Properties predicted by machine learning:

compound, space group, method, remark, result
amorphous In15.7Zn13.1W8.6O62.5, -, ML-r²SCAN with HSE06's shift, a learned potential made the glass; this method failed a lab check, predicted optical band gap Eg from the Tauc plot 3.4 eV
Cu2Au5Zn, I4/mmm, ML-GGA-PBEsol, -, E_form -0.1 eV per atom